Predictions of a model fitted to DFT for materials that may not exist (not first-principles results).

* La16Cd14SO37 [Cmm2], at 300 K: ML-r2SCAN isotopically pure lattice thermal conductivity 2.9 W/(m K)